Machine-learning estimates, not calculations

Task: estimate the ML-estimated HSE06 result for a complex of Sn substituting for Ga and a N interstitial in wurtzite GaN (P63mc) (remark: shallow levels aren't counted).
Answer: transition level for +2/+1 relative to the VBM 1.15 eV

Task: estimate the ML-predicted HSE06 result for the nearest-neighbour pair of Zn on the C sublattice and the Al-on-C substitution in diamond (remark: shallow levels aren't counted).
Answer: -1/-2 level relative to the VBM 4.88 eV

Task: estimate the ML-predicted HSE06 result for Au replacing a Si atom paired with a Zn atom occupying a C site in 4H-SiC (remark: shallow levels aren't counted).
Answer: transition level above valence band (+1/0) 0.56 eV

Q: What does ML-HSE06 give for the Sb_Si-Co_i pair in Si-I (remark: shallow levels aren't counted)?
A: The thermodynamic +2/+1 level above the valence band is 0.74 eV.

Task: estimate the surrogate HSE06 result for the 1NN complex of the C_O substitutional defect with Zn substituting for Al in theta-Al2O3 (C2/m) (remark: shallow levels aren't counted).
Answer: transition level for +3/+2 relative to the VBM 2.37 eV

Task: estimate the ML-estimated HSE06 result for Ag on Ga's site next to Ge on Ga's site in beta-Ga2O3 (remark: shallow levels aren't counted).
Answer: +2/+1 thermodynamic level (from VBM) 0.32 eV

Task: estimate the ML-HSE06 result for a single Si atom replacing Zn as a nearest neighbour of Ni at an interstitial site in zinc-blende ZnSe (F-43m) (remark: shallow levels aren't counted).
Answer: +2/0 level relative to the VBM 1.88 eV

Q: What does ML-HSE06 give for the Cl_Sb-Y_Ga complex in zinc-blende GaSb (remark: shallow levels aren't counted)?
A: The transition level above valence band (+2/+1) is 0.3 eV.

Q: What does surrogate HSE06 give for a Cd_B substitution next to scandium substituting for boron in cubic BN (remark: shallow levels aren't counted)?
A: The 0/-1 thermodynamic level (from VBM) is 1.55 eV.

Task: estimate the ML-HSE06 result for Sr on Sn's site next to Zr on Sn's site in rutile SnO2 (remark: shallow levels aren't counted).
Answer: -1/-2 ionization level above the VBM 1.41 eV

Q: What does ML-HSE06 give for K on Ga's site next to interstitial K in zinc-blende GaP (remark: shallow levels aren't counted)?
A: The ε(0/-1) − E_V is 0.5 eV.

Q: What does ML-HSE06 give for Zn in place of one In atom paired with a Ni interstitial in In0.5Ga0.5As, with In and Ga in alternate (001) planes (the real alloy is mostly random) (remark: shallow levels aren't counted)?
A: The transition level above valence band (+1/0) is 0.35 eV.

Q: What does ML-estimated HSE06 give for gallium on the nitrogen site next to zirconium substituting for aluminum in w-AlN (remark: shallow levels aren't counted)?
A: The transition level for +4/+3 relative to the VBM is 0.53 eV.

Task: estimate the ML-HSE06 result for a complex of Nb replacing a Ge atom and a Cu atom at an interstitial site in α-quartz GeO2 (P3121) (remark: shallow levels aren't counted).
Answer: thermodynamic charge transition level (+3/+2) from the valence band 0.72 eV

Q: What does surrogate HSE06 give for the Ga_Ge substitutional defect with an interstitial C atom as its nearest neighbour in germanium (remark: shallow levels aren't counted)?
A: The transition level above valence band (0/-1) is 0.49 eV.

Q: What does estimated HSE06 give for F at an O site paired with a Na interstitial in monoclinic HfO2 (P21/c) (remark: shallow levels aren't counted)?
A: The 0/-1 charge-state transition energy above the VBM is 5.6 eV.

Task: estimate the ML-estimated HSE06 result for the S-on-O substitution next to a vacancy left by a missing O atom in MgO (Fm-3m) (remark: shallow levels aren't counted).
Answer: +1/0 ionization level above the VBM 3.9 eV

Task: estimate the surrogate HSE06 result for Ti in place of one Mo atom next to a W_Mo substitution in 2H-MoS2 (P63/mmc) (remark: shallow levels aren't counted).
Answer: 0/-1 thermodynamic level (from VBM) 0.15 eV

Q: What does ML-HSE06 give for a complex of a Zn_Si substitution and a copper interstitial in α-quartz SiO2 (remark: shallow levels aren't counted)?
A: The thermodynamic charge transition level (-1/-3) from the valence band is 7.46 eV.

Task: estimate the surrogate HSE06 result for the Fe_Hf-Ti_Hf pair in HfZrO4 (Pc) (an ordered alloy) (remark: shallow levels aren't counted).
Answer: ε(+2/+1) referenced to the valence band edge 0.46 eV

Task: estimate the surrogate HSE06 result for the H interstitial adjacent to the F_P substitutional defect in zinc-blende InP (F-43m) (remark: shallow levels aren't counted).
Answer: thermodynamic +3/+1 level above the valence band 0.25 eV

Q: What does ML-HSE06 give for an extra, interstitial carbon atom paired with a fluorine interstitial in wurtzite BeO (P63mc) (remark: shallow levels aren't counted)?
A: The transition level above valence band (-3/-4) is 9.53 eV.

Task: estimate the ML-HSE06 result for the B_Zr-Ba_Zr pair in monoclinic ZrO2 (remark: shallow levels aren't counted).
Answer: transition level above valence band (0/-1) 0.98 eV

Task: estimate the ML-estimated HSE06 result for interstitial Ni adjacent to an extra Li atom between lattice sites in A-La2O3 (remark: shallow levels aren't counted).
Answer: energy of the +3/+2 transition above the valence band top 2.16 eV

Q: What does ML-HSE06 give for a complex of F substituting for O and P on the O sublattice at nearest-neighbour separation in bixbyite Y2O3 (remark: shallow levels aren't counted)?
A: The thermodynamic +4/+2 level above the valence band is 2 eV.

Q: What does surrogate HSE06 give for the first-neighbour pair formed by a single C interstitial and C on the Te sublattice in zinc-blende CdTe (remark: shallow levels aren't counted)?
A: The location of ε(+2/0) above the valence band edge is 0.06 eV.

Q: What does ML-HSE06 give for the C_F-Ti_Ca complex in cubic CaF2 (remark: shallow levels aren't counted)?
A: The energy of the +2/+1 transition above the valence band top is 3.79 eV.

Q: What does estimated HSE06 give for an extra Fe atom between lattice sites in the first coordination shell of O at a site normally held by As in zinc-blende GaAs (remark: shallow levels aren't counted)?
A: The position of the 0/-1 level above the VBM is 1.04 eV.

Task: estimate the surrogate HSE06 result for Sr substituting for Si and one B atom in place of a host Si atom side by side in β-Si3N4 (remark: shallow levels aren't counted).
Answer: +1/0 level, VBM-referenced 0.58 eV

Q: What does estimated HSE06 give for the nearest-neighbour configuration of the Cr_i defect and the Ag-on-In substitution in InGaZnO4 (P2/m) (an ordered alloy) (remark: shallow levels aren't counted)?
A: The +1/0 level, VBM-referenced is 1.95 eV.

Task: estimate the ML-HSE06 result for a complex of a B_As substitution and Mg replacing a B atom in zinc-blende BAs (remark: shallow levels aren't counted).
Answer: energy of the -2/-3 transition above the valence band top 1.81 eV

Q: What does ML-estimated HSE06 give for a vacancy on the Si site beside substitutional In on the Si sublattice in zircon-type ZrSiO4 (remark: shallow levels aren't counted)?
A: The transition level above valence band (+1/0) is 0.62 eV.